Machine-learning estimates, not calculations

Pm-3m BaSnO3 (110) on a P63/mmc InGaO3 (0001) substrate was studied in surrogate r2SCAN+rVV10, where its work of interfacial separation equals 1.91 J m-2.